These calculated values have been blurred a little, so none is exact

zinc blende AlAs [No. 216], V$_\text{As}$-mediated N$_\text{As}$ diffusion, charge state +1 | approximate HSE06 | 3D migration barrier: 2.99 eV
zinc blende GaP [No. 216], S diffusing interstitially, charge state 0 | approximate r2SCAN | 3D migration barrier: 0.48 eV
fcc Au [No. 225], V$_\text{Au}$-mediated Ta$_\text{Au}$ diffusion | approximate r2SCAN | 3D migration barrier: 1.82 eV
zinc blende ZnTe [No. 216], V$_\text{Te}$-mediated P$_\text{Te}$ diffusion, charge state +1 | approximate r2SCAN | 3D migration barrier: 2.67 eV
fluorite-type NiSi$_{2}$ [No. 225], V$_\text{Ni}$-mediated Pd$_\text{Ni}$ diffusion | approximate r2SCAN (remark: In r2SCAN the search met a form with two or more host atoms on other elements' sites, 2.0 eV under the path's top) | 3D migration barrier: 3.08 eV
rhombohedral LiTaO$_{3}$ [No. 161], Ni diffusing interstitially, charge state 0 | approximate HSE06 | ΔE$_{m}$ for migration in the (0 0 1) plane: 0.65 eV
La2O3 [P-3m1], P migration by the interstitial mechanism, hexagonal, charge -1 | approximate r2SCAN | ΔE$_{m}$ for migration in the (0 0 1) plane: 1.25 eV
corundum Al$_{2}$O$_{3}$ [No. 167], In diffusing interstitially, charge state +3 | approximate r2SCAN | 3D migration barrier: 3.49 eV
zinc blende InP [No. 216], B diffusing interstitially, charge state +3 | approximate r2SCAN (remark: The lowest form's or the saddle's largest moves, in the smaller cell and then in HSE06, add up to over 0.8 Å, so HSE06's value is less sure) | 3D migration barrier: 1.49 eV
TaN [P-6m2], Mn migration by the vacancy mechanism, WC-type, on Ta's site, paired with a vacancy of Ta | approximate r2SCAN | ΔE$_{m}$ for migration in the (0 0 1) plane: 3.35 eV
Sc2O3 [Ia-3], Ge migration by the interstitial mechanism, bixbyite, charge +4 | approximate r2SCAN | 3D migration barrier: 1.87 eV
rock salt TaC [No. 225], V$_\text{Ta}$-mediated Re$_\text{Ta}$ diffusion | approximate r2SCAN (remark: The lowest form has the vacancy as far from the guest as the definition allows, so they may repel, and be kept together only by the definition) | 3D migration barrier: 4.6 eV
BAs [F-43m], P migration by the vacancy mechanism, zinc-blende, on As's site, paired with a vacancy of As, charge -1, unpaired electrons: 2 | approximate HSE06 (remark: In r2SCAN the search met a form with two or more host atoms on other elements' sites, 4.1 eV under the path's top) | 3D migration barrier: 6.42 eV
ordered zinc blende In$_{0.5}$Ga$_{0.5}$As [No. 115], He diffusing interstitially, charge state 0 | approximate r2SCAN | ΔE$_{m}$ for migration in the (0 0 1) plane: 0.92 eV
TiO2 [P42/mnm], N migration by the interstitial mechanism, rutile, charge +3 | approximate HSE06 | 3D migration barrier: 1.23 eV
rhombohedral YOF [No. 166], In diffusing interstitially, charge state +3 | approximate HSE06 (remark: r2SCAN's barrier changed by +0.36 eV from the smaller supercell to the larger, so it may not be converged in the cell's size; In r2SCAN the search met a form with two or more host atoms on other elements' sites, 3.2 eV under the path's top; The lowest form's or the saddle's largest moves, in the smaller cell and then in HSE06, add up to over 0.8 Å, so HSE06's value is less sure) | ΔE$_{m}$ for migration in the (0 0 1) plane: 3.2 eV
fcc Pt [No. 225], V$_\text{Pt}$-mediated In$_\text{Pt}$ diffusion | approximate r2SCAN | 3D migration barrier: 1.44 eV
ZrSiO4 [I41/amd], H migration by the interstitial mechanism, zircon-type, charge -1 | approximate r2SCAN | 3D migration barrier: 0.16 eV
tetragonal SrTiO$_{3}$ [No. 140], Cu diffusing interstitially, charge state +2, unpaired electrons: 1 | approximate r2SCAN | 3D migration barrier: 1.81 eV
3C-SiC [No. 216], V$_\text{Si}$-mediated O$_\text{Si}$ diffusion, charge state -2, unpaired electrons: 2 | approximate r2SCAN (remark: If the spin changes on the way, to 0 unpaired electrons, the barrier in r2SCAN could be as low as 6.79 eV; If the spin changes on the way, to 0 unpaired electrons, the barrier in HSE06 could be as low as 6.85 eV; In r2SCAN, in the smaller cell, this record's own spin lies at only 7.41 eV at the highest saddle of the path with 0 unpaired electrons) | 3D migration barrier: 8.41 eV
zinc blende ZnSe [No. 216], Hf diffusing interstitially, charge state +2 | approximate r2SCAN | 3D migration barrier: 0.32 eV
AlN [P63mc], Ga migration by the interstitial mechanism, wurtzite, charge +3 | approximate r2SCAN | ΔE$_{m}$ for migration in the (0 0 1) plane: 1.32 eV
SnO2 [P42/mnm], Ta migration by the vacancy mechanism, rutile, on Sn's site, paired with a vacancy of Sn, charge -3 | approximate r2SCAN | migration energy (E$_{m}$) parallel to [0 0 1]: 3.42 eV
BN [F-43m], Sb migration by the interstitial mechanism, zinc-blende, charge +3 | approximate r2SCAN (remark: r2SCAN's barrier changed by -0.38 eV from the smaller supercell to the larger, so it may not be converged in the cell's size) | 3D migration barrier: 6.38 eV
bixbyite In$_{2}$O$_{3}$ [No. 206], Mg diffusing interstitially, charge state +2 | approximate HSE06 | 3D migration barrier: 0.97 eV
NiSi [Pnma], C migration by the interstitial mechanism, orthorhombic | approximate r2SCAN | migration energy (E$_{m}$) parallel to [1 0 0]: 1.4 eV
bulk 2H-MoS$_{2}$ [No. 194], Cl diffusing interstitially, charge state +1 | approximate r2SCAN | ΔE$_{m}$ for migration in the (0 0 1) plane: 0 eV
α-quartz GeO$_{2}$ [No. 152], V$_\text{O}$-mediated Cl$_\text{O}$ diffusion, charge state +3 | approximate r2SCAN (remark: The guest and the vacancy have formal charges of one sign, so they may repel, and be kept together only by the definition) | migration energy (E$_{m}$) parallel to [0 0 1]: 2.77 eV
fcc Ni [No. 225], V$_\text{Ni}$-mediated Ru$_\text{Ni}$ diffusion | approximate r2SCAN | 3D migration barrier: 1.25 eV
β-Ga$_{2}$O$_{3}$ [No. 12], V$_\text{O}$-mediated F$_\text{O}$ diffusion, charge state +3 | approximate HSE06 (remark: The guest and the vacancy have formal charges of one sign, so they may repel, and be kept together only by the definition) | migration energy (E$_{m}$) parallel to [0 1 0]: 1.01 eV
diamond-cubic Si [No. 227], Fe diffusing interstitially, charge state +1, unpaired electrons: 3 | approximate r2SCAN (remark: The lowest form's or the saddle's largest moves, in the smaller cell and then in HSE06, add up to over 0.8 Å, so HSE06's value is less sure) | 3D migration barrier: 0.38 eV
SiGe [F-43m], vanadium migration by the interstitial mechanism, ordered zinc-blende, charge +2, unpaired electrons: 3 | approximate r2SCAN | 3D migration barrier: 1.9 eV